Estimated by a model fitted to DFT

Formula, System, Method, "Binding energy, neutral complex from neutral partners [eV]"
"crystalline InGaZnO4, with Ga and Zn ordered in rows", Ge_In-Sn_Ga complex, surrogate HSE06, -0.29